Surrogate-model predictions

[ML-HSE06] corundum (Al2O3), nearest-neighbor pair of S replacing an O atom and a Mg atom occupying an Al site (remark: shallow levels aren't counted): depth of the +3/+1 level below the CBM = 6.92 eV
[estimated HSE06] bulk hexagonal BN, substitutional N on the B site paired with a single La atom replacing B at nearest-neighbour distance (remark: shallow levels aren't counted): transition level above valence band (-1/-2) = 5.16 eV
[estimated HSE06] alpha-quartz SiO2 [P3221], Se atom occupying an O site next to a Se_O substitution (remark: shallow levels aren't counted): thermodynamic charge transition level (+1/0) from the valence band = 2.31 eV
[ML-HSE06] Si2N2O [Cmc21], O_N-Cr_i complex: binding energy of the complex formed via O_N(+1) + Cr_i(+2) → O_N–Cr_i(+3) = -1.96 eV
[estimated HSE06] silicon, N on Si's site next to Pd on Si's site: binding energy (positive if they attract) (between neutral defects) = 1.55 eV
[ML-predicted HSE06] alpha-quartz GeO2, complex of Mg substituting for Ge and a Cl interstitial: E_B (neutral) = 3.2 eV
[ML-HSE06] HfZrO4 [Pc], complex of Al substituting for Hf and Na on the Zr site, an ordered alloy (remark: shallow levels aren't counted): ε(0/-1) measured down from the conduction band edge = 4.46 eV
[ML-predicted HSE06] C [Fd-3m], Ge on C's site next to interstitial Li: binding energy of the pair in charge state +1 = 0.27 eV
[ML-estimated r2SCAN] 4H-SiC, vacancy-assisted In on Si sites (with V_Si) carrying total charge -1: migration enthalpy = 4.76 eV
[surrogate r2SCAN] SnO [P4/nmm], Te atom at an interstitial site [+2], tetragonal: activation energy for migration = 0.89 eV
[surrogate HSE06] Ge, +1 state of Ge-site Ga with an adjacent Ge vacancy, diamond-cubic: kinetic barrier to long-range diffusion = 1.22 eV
[estimated r2SCAN] zinc-blende ZnSe, vacancy-mediated Ni_Zn (V_Zn partner) in charge state -3: activation energy for migration = 1.29 eV
[estimated HSE06] HfO2 [Pca21], Ag_Hf substitution paired with an Ag_Hf substitution: binding energy of the +1 complex = 0.79 eV
[surrogate r2SCAN] Ga2O3 [C2/m], migration of interstitial Sn, β-phase, charge 0: energy barrier for diffusion (excluding formation) = 0.6 eV
[ML-HSE06] beta-Si3N4 [P63/m], complex of Hf on the Si sublattice and one Ba atom in place of a host Si atom at nearest-neighbour separation: energy released by the reaction Ba_Si(0) + Hf_Si(0) → Ba_Si–Hf_Si(0) = 0.79 eV
[ML-predicted HSE06] A-type La2O3, 1NN complex of the Be_La substitutional defect with an extra Na atom between lattice sites (remark: shallow levels aren't counted): ε(+1/0) − E_V = 1.02 eV
[ML-HSE06] bixbyite In2O3, Cd on In's site next to P on In's site (remark: shallow levels aren't counted): +2/+1 charge-state transition energy above the VBM = 0.37 eV
[ML-HSE06] ZrSiO4, interstitial Be atom, q = +2, zircon-type: migration enthalpy = 0.38 eV
[ML-r2SCAN] Al [Fm-3m], Y migration by the vacancy mechanism, fcc, on Al's site, paired with a vacancy of Al: migration enthalpy = 1.42 eV
[estimated HSE06] SiGe, ordered as zinc blende (the real alloy is random), interstitial Al atoms carrying total charge -1: activation energy for migration = 1.18 eV
[ML-estimated HSE06] bixbyite Sc2O3, complex of Zr in place of one Sc atom and a Fe interstitial: complex binding energy with E_F at mid-gap = -0.21 eV
[estimated HSE06] wurtzite BeO [P63mc], complex of a Li atom at an interstitial site and a Ni interstitial: binding energy (positive if they attract) (Li_i(+1) + Ni_i(-1) → Li_i–Ni_i(0)) = 1.45 eV
[ML-estimated HSE06] ZnTe [F-43m], Na on Zn's site next to Sb on Zn's site (remark: shallow levels aren't counted): position of the -1/-2 level above the VBM = 1.71 eV
[surrogate r2SCAN] CaF2 [Fm-3m], Ni migration by the vacancy mechanism, fluorite-type, on Ca's site, paired with a vacancy of Ca, charge -2: migration barrier = 1.85 eV
[ML-predicted HSE06] w-AlN, Cl on the N site next to interstitial O: pair binding energy (Cl_N(+2) + O_i(-2) → Cl_N–O_i(0)) = 2.85 eV
[ML-predicted HSE06] cubic Y2O3, nearest-neighbour pair of a single La atom replacing Y and the Zr_Y substitutional defect (remark: shallow levels aren't counted): transition level above valence band (+1/0) = 5.08 eV
[ML-predicted r2SCAN] anatase TiO2, Mo interstitial carrying total charge +3: migration barrier = 1.48 eV
[ML-estimated HSE06] bulk 2H-MoS2, lutetium at a molybdenum site paired with tantalum at a molybdenum site (remark: shallow levels aren't counted): distance of the -1/-2 level below the conduction band = 1.02 eV
[ML-HSE06] zinc-blende GaAs, O at a site normally held by As and one Ca atom in place of a host Ga atom side by side: binding energy of the complex formed via Ca_Ga(-1) + O_As(+1) → Ca_Ga–O_As(0) = 1.57 eV
[ML-HSE06] ZnS [F-43m], Li atom at an interstitial site in the +1 charge state, zinc-blende: migration energy = 0.59 eV
[ML-HSE06] hafnon (HfSiO4), Be_Hf-Be_Si pair: reaction energy gain for Be_Hf(-1) + Be_Si(0) → Be_Hf–Be_Si(-1) = 1.67 eV
[surrogate HSE06] rhombohedral LiTaO3, In interstitial [+3]: migration barrier = 2.35 eV